Estimated by a model fitted to DFT

Compound & Theory & Remark & Result \\
\hline
R-3m KTbS2(0001) on R-3m Cs2O(0001) & ML-r2SCAN+rVV10 & - & work of separation (WoS) 0.46 J/m2 \\
ilmenite-type CaSnO3(0001) grown on rhombohedral Te4O9(0001) & ML-r2SCAN+rVV10 & - & work of separation (WoS) 0.88 J/m2 \\
Mg(0001) in contact with rutile-structured GeO2(101) & ML-r2SCAN+rVV10 & this method failed a lab check: a work of adhesion's change between two substrates & interfacial cleavage energy 3.19 J/m2 \\
P21/m NbSe3(10-1) on C2/m Y2Si2O7(110) & ML-r2SCAN+rVV10 & this method failed a lab check: work of separation & work of separation (WoS) 0.42 J/m2 \\
trigonal Ta2C(10-10) grown on TaN(10-10) (P-62m) & ML-r2SCAN+rVV10 & - & work of separation (WoS) 5.61 J/m2 \\
orthorhombic TlI(111) grown on orthorhombic CaCl2(100) & ML-r2SCAN+rVV10 & - & work of separation (WoS) 0.24 J/m2 \\
L21 Co2FeAl(100) grown on TiSi2(010) (Cmcm) & ML-r2SCAN+rVV10 & - & work of separation (WoS) 4.55 J/m2 \\
tetragonal Mo5Si3(100) grown on tetragonal KAlF4(001) & ML-r2SCAN+rVV10 & this method failed a lab check: work of separation & work of separation (WoS) 0.61 J/m2 \\
P63/mmc TiSe(10-10) on P-3m1 SnSe2(0001) & ML-r2SCAN+rVV10 & this method failed a lab check: work of separation & work of separation (WoS) 0.29 J/m2 \\
Pnma Ni2Ge(100) on Fm-3m Al(111) & ML-r2SCAN+rVV10 & - & work of separation (WoS) 2.9 J/m2 \\
Cd(0001) in contact with NbC(001) & ML-r2SCAN+rVV10 & this method has passed no lab check, and failed one on pairs that react & interfacial cleavage energy 1.1 J/m2 \\
orthorhombic CuTe(001) grown on tetragonal NbAs(001) & ML-r2SCAN+rVV10 & - & work of separation (WoS) 2.21 J/m2 \\
cubic LaP(100) grown on orthorhombic SrCaGe(100) & ML-r2SCAN+rVV10 & - & work of separation (WoS) 0.8 J/m2 \\
tetragonal Nb3Si(100) grown on CsCl-type LiTl(100) & ML-r2SCAN+rVV10 & - & work of separation (WoS) 2.04 J/m2 \\
TaN(10-11) (P-6m2) grown on trigonal Ta2C(10-10) & ML-r2SCAN+rVV10 & - & work of separation (WoS) 4.78 J/m2 \\
cubic HfC(100) grown on cubic Ir(100) & ML-r2SCAN+rVV10 & - & work of separation (WoS) 4.1 J/m2 \\
hexagonal Ti3Se4(10-10) grown on cubic CoAl(111) & ML-r2SCAN+rVV10 & - & work of separation (WoS) 2.65 J/m2 \\
I4/m Ti5Te4(100) on I-42m Cu2ZnGeS4(110) & ML-r2SCAN+rVV10 & this method failed a lab check: work of separation & work of separation (WoS) 0.59 J/m2 \\
hexagonal Cd(0001) grown on orthorhombic BaZnF4(110) & ML-r2SCAN+rVV10 & this method failed a lab check: work of separation & work of separation (WoS) 0.36 J/m2 \\
B2 HoMg(100) grown on cubic CeO2(110) & ML-r2SCAN+rVV10 & this method failed a lab check: work of separation & work of separation (WoS) 3.14 J/m2 \\
fcc Pt(100) grown on TiSi2(111) (Fddd) & ML-r2SCAN+rVV10 & - & work of separation (WoS) 4.76 J/m2 \\
monoclinic Co2Al9(101) grown on tetragonal Cu2HgSiTe4(103) & ML-r2SCAN+rVV10 & this method failed a lab check: work of separation & work of separation (WoS) 1.68 J/m2 \\
P-3m1 CaCd2P2(0001) on Fm-3m Rb2SnCl6(111) & ML-r2SCAN+rVV10 & - & work of separation (WoS) 0.48 J/m2 \\
C2221 Y3TaO7(100) on F-43m CuI(110) & ML-r2SCAN+rVV10 & - & work of separation (WoS) 0.62 J/m2 \\